Estimates from a network trained on simulations for known or invented materials.

At the ML-DFT (PBEsol) level, the (111) facet of Y₂Pt₅B₄ in #69 shows an E_vac − EF of 4.07 eV.

According to ML-r2SCAN meta-GGA, the (01-12) surface of Sr3CrO6 in R-3 has a surface energy γ of 0.63 J/m^2.